These calculated values have been blurred a little, so none is exact

[approximate HSE06] HfO2 in Pca21, Zr occupying one Hf site directly beside substitutional Al on the Hf site: defect-pair binding energy for Al_Hf(0) + Zr_Hf(0) → Al_Hf–Zr_Hf(0) = 0.14 eV
[approximate HSE06] corundum (Al2O3), C on O's site next to Ga on Al's site: binding energy (positive if they attract) (between neutral defects) = 0.06 eV